# Values estimated by a neural network (not first-principles results)

trigonal Sr₄MgAl₁₃Ni₃ in P3̄c1, trigonal / ML-r2SCAN meta-GGA / plasmonic quality factor −ε_1/ε_2 at 633 nm 0.09